These calculated values have been blurred a little, so none is exact

4H-CSi, B–C defect pair (B(Si)–Cᵢ)
functional: approximate DFT-HSE06
E_bind (B(Si)⁻¹ + Cᵢ⁺² → (B(Si)-Cᵢ)⁺¹, positive = bound): 4.51 eV

monoclinic GaInO₄Zn in P2/m, Al–Sn defect pair (Al(Zn)–Sn(Ga)), chemically ordered alloy
functional: approximate DFT-HSE06
E_bind (Al(Zn)⁺¹ + Sn(Ga)⁺¹ → (Al(Zn)-Sn(Ga))⁺², positive = bound): -0.4 eV

wurtzite BeO in P6₃mc, F–F defect pair (F(O)–F(O))
functional: approximate DFT-HSE06
E_bind (neutral defects, positive = bound): 2.47 eV

monoclinic HfO₂ in P2₁/c, Mg–S defect pair (Mg(Hf)–S(O))
functional: approximate DFT-HSE06
E_bind (Mg(Hf)⁻² + S(O)⁰ → (Mg(Hf)-S(O))⁻², positive = bound): 0.96 eV

alpha-quartz SiO2 in P3221, Ge on Si's site next to interstitial H
functional: approximate DFT-HSE06
E_bind (EF at midgap, positive = bound): 0.29 eV

hexagonal GaN, Li–Sc defect pair (Li(Ga)–Sc(Ga))
functional: approximate DFT-HSE06
E_bind (Li(Ga)⁰ + Sc(Ga)⁰ → (Li(Ga)-Sc(Ga))⁰, positive = bound): 0.38 eV

α-Al₂O₃ in R3̄c, C–Zn defect pair (C(O)–Zn(Al))
functional: approximate DFT-HSE06
remark: C_O–Zn_Al(-2) is lower with its parts further apart
E_bind (C(O)⁻¹ + Zn(Al)⁻¹ → (C(O)-Zn(Al))⁻², positive = bound): -0.33 eV

fluorite CaF₂, La–vacancy defect pair (La(Ca)–Va(F))
functional: approximate DFT-HSE06
E_bind (neutral defects, positive = bound): 1.52 eV

2H-AlN, Ga–Y defect pair (Ga(Al)–Y(Al))
functional: approximate DFT-HSE06
E_bind (Ga(Al)⁰ + Y(Al)⁺¹ → (Ga(Al)-Y(Al))⁺¹, positive = bound): 0.31 eV

cubic AsGa, In–Si defect pair (In(Ga)–Si(As))
functional: approximate DFT-HSE06
E_bind (In(Ga)⁰ + Si(As)⁻¹ → (In(Ga)-Si(As))⁻¹, positive = bound): -0.51 eV

monoclinic O₂Zr, F–Ga defect pair (F(O)–Ga(Zr))
functional: approximate DFT-HSE06
E_bind (F(O)⁺¹ + Ga(Zr)⁻¹ → (F(O)-Ga(Zr))⁰, positive = bound): 0.53 eV

diamond cubic Si, Zn–O defect pair (Zn(Si)–Oᵢ)
functional: approximate DFT-HSE06
E_bind (EF at the CBM, positive = bound): -0.14 eV

diamond (C), As–Ge defect pair (As(C)–Ge(C))
functional: approximate DFT-HSE06
E_bind (EF at the VBM, positive = bound): -2.19 eV

β-Ga₂O₃ in C2/m, S–H defect pair (S(O)–Hᵢ)
functional: approximate DFT-HSE06
E_bind (S(O)⁺² + Hᵢ⁺¹ → (S(O)-Hᵢ)⁺³, positive = bound): -0.87 eV

2H-MoS2 in P63/mmc, N on S's site next to Se on S's site
functional: approximate DFT-HSE06
E_bind (neutral defects, positive = bound): -0.36 eV

β-N₄Si₃, Mg–Si defect pair (Mg(Si)–Si(N))
functional: approximate DFT-HSE06
E_bind (Mg(Si)⁻² + Si(N)⁻¹ → (Mg(Si)-Si(N))⁻³, positive = bound): -0.57 eV

2H-Se₂W, N–P defect pair (N(Se)–P(Se))
functional: approximate DFT-HSE06
E_bind (N(Se)⁰ + P(Se)⁰ → (N(Se)-P(Se))⁰, positive = bound): 0.6 eV

zinc-blende GaP, N–Si defect pair (N(P)–Si(Ga))
functional: approximate DFT-HSE06
E_bind (N(P)⁰ + Si(Ga)⁺¹ + 2 e⁻ → (N(P)-Si(Ga))⁻¹, positive = bound): 0.57 eV

hexagonal BN, Be–Be defect pair (Be(B)–Be(B))
functional: approximate DFT-HSE06
E_bind (neutral defects, positive = bound): 0.79 eV

cubic InP in F4̄3m, N–H defect pair (N(P)–Hᵢ)
functional: approximate DFT-HSE06
E_bind (N(P)⁰ + Hᵢ⁺¹ + e⁻ → (N(P)-Hᵢ)⁰, positive = bound): 0.73 eV

bixbyite In2O3 in Ia-3, Ga on In's site next to Mo on In's site
functional: approximate DFT-HSE06
E_bind (Ga(In)⁰ + Mo(In)⁺¹ → (Ga(In)-Mo(In))⁺¹, positive = bound): -0.06 eV

diamond-cubic Ge, C–Sn defect pair (C(Ge)–Sn(Ge))
functional: approximate DFT-HSE06
E_bind (neutral defects, positive = bound): 0.4 eV

wurtzite ZnO in P63mc, vacancy of Zn next to interstitial H
functional: approximate DFT-HSE06
E_bind (neutral defects, positive = bound): 4.08 eV

monoclinic HfO₄Zr in Pc, La–N defect pair (La(Hf)–N(O)), chemically ordered alloy
functional: approximate DFT-HSE06
E_bind (La(Hf)⁻¹ + N(O)⁺¹ → (La(Hf)-N(O))⁰, positive = bound): 1.09 eV

zinc-blende CdTe in F4̄3m, P–vacancy defect pair (P(Te)–Va(Te))
functional: approximate DFT-HSE06
E_bind (P(Te)⁻¹ + Va(Te)⁺² → (P(Te)-Va(Te))⁺¹, positive = bound): 0.93 eV

C-type O₃Y₂, H–O defect pair (Hᵢ–Oᵢ)
functional: approximate DFT-HSE06
E_bind (EF at midgap, positive = bound): 0.83 eV